monolayer α-In2Se3 (tetrahedral In down) on Co(10-10) by ML-r2SCAN+rVV10 with HSE06 band edges (remark: this method failed a lab check) => φBn 0.20 eV
Ru(11-20)–HfSe2 monolayer interface by ML-r2SCAN+rVV10 with HSE06 band edges (remark: this method failed a lab check) => φBn 0.40 eV
monolayer SnS2 on Al(100) by ML-r2SCAN+rVV10 with HSE06 band edges (remark: this method failed a lab check) => φBn 0.71 eV
HfN(100)–ZrS3 monolayer interface by ML-r2SCAN+rVV10 with HSE06 band edges (remark: this method failed a lab check) => φBn 0.14 eV
Cu3Au(111)–WSSe monolayer (Se side down) interface by ML-r2SCAN+rVV10 with HSE06 band edges (remark: this method failed a lab check) => φBn 0.91 eV
ZrSiTe–ZrNCl monolayer interface by ML-r2SCAN+rVV10 with HSE06 band edges (remark: this method failed a lab check) => φBn 0.34 eV
monolayer Sb2Te3 on CoSi2(110) by ML-r2SCAN+rVV10 with HSE06 band edges (remark: this method failed a lab check) => φBn -0.12 eV
NbSe2–Sb2Te3 monolayer interface by ML-r2SCAN+rVV10 with HSE06 band edges (remark: this method failed a lab check) => φBn 0.55 eV
monolayer WSSe (S side down) on Pd(110) by ML-r2SCAN+rVV10 with HSE06 band edges (remark: this method failed a lab check) => φBn 0.89 eV
Cu(110)–MoSe2 monolayer interface by ML-r2SCAN+rVV10 with HSE06 band edges (remark: this method failed a lab check) => φBn 0.59 eV
HfTe2–SnSe monolayer interface by ML-r2SCAN+rVV10 with HSE06 band edges (remark: this method failed a lab check) => φBn 1.44 eV
VTe2–Bi2Te3 monolayer interface by ML-r2SCAN+rVV10 with HSE06 band edges (remark: this method failed a lab check) => φBn -0.18 eV
MoSi2(110)–GaSe monolayer interface by ML-r2SCAN+rVV10 with HSE06 band edges (remark: this method failed a lab check) => φBn 0.62 eV
Mo(111)–PtTe2 monolayer interface by ML-r2SCAN+rVV10 with HSE06 band edges (remark: this method failed a lab check) => φBn 1.14 eV
NiSi2(111)–BiOI monolayer interface by ML-r2SCAN+rVV10 with HSE06 band edges (remark: this method failed a lab check) => φBn -0.25 eV
Mo(111)–ZrS2 monolayer interface by ML-r2SCAN+rVV10 with HSE06 band edges (remark: this method failed a lab check) => φBn 0.53 eV
IrO2(110)–SnSe monolayer interface by ML-r2SCAN+rVV10 with HSE06 band edges (remark: this method failed a lab check) => φBn 0.90 eV
NbN(100)–MoSi2N4 monolayer interface by ML-r2SCAN+rVV10 with HSE06 band edges (remark: this method failed a lab check) => φBn -0.15 eV
Ga(010)–TiS3 monolayer interface by ML-r2SCAN+rVV10 with HSE06 band edges (remark: this method failed a lab check) => φBn 0.18 eV
Re(10-10)–phosphorene monolayer interface by ML-r2SCAN+rVV10 with HSE06 band edges (remark: this method failed a lab check) => φBn 0.70 eV
Sb(01-12)–WSi2N4 monolayer interface by ML-r2SCAN+rVV10 with HSE06 band edges (remark: this method failed a lab check) => φBn 1.11 eV
NbC(100)–Sb2Te3 monolayer interface by ML-r2SCAN+rVV10 with HSE06 band edges (remark: this method failed a lab check) => φBn -0.37 eV
Cu(111)–TiS3 monolayer interface by ML-r2SCAN+rVV10 with HSE06 band edges (remark: this method failed a lab check) => φBn 0.19 eV
NiSi2(110)–PtTe2 monolayer interface by ML-r2SCAN+rVV10 with HSE06 band edges (remark: this method failed a lab check) => φBn 0.80 eV
In(001)–MoSSe monolayer (S side down) interface by ML-r2SCAN+rVV10 with HSE06 band edges (remark: this method failed a lab check) => φBn 0.26 eV
Cu(111)–ZrSe3 monolayer interface by ML-r2SCAN+rVV10 with HSE06 band edges (remark: this method failed a lab check) => φBn 0.25 eV
RhTe2–MoSSe monolayer (Se side down) interface by ML-r2SCAN+rVV10 with HSE06 band edges (remark: this method failed a lab check) => φBn 1.19 eV
monolayer WSi2N4 on graphite by ML-r2SCAN+rVV10 with HSE06 band edges (remark: this method failed a lab check) => φBn 1.62 eV
monolayer ZrS2 on Ir(100) by ML-r2SCAN+rVV10 with HSE06 band edges (remark: this method failed a lab check) => φBn 0.75 eV
monolayer SnS on Fe(110) by ML-r2SCAN+rVV10 with HSE06 band edges (remark: this method failed a lab check) => φBn 0.95 eV
TaC(100)–PtTe2 monolayer interface by ML-r2SCAN+rVV10 with HSE06 band edges (remark: this method failed a lab check) => φBn 0.53 eV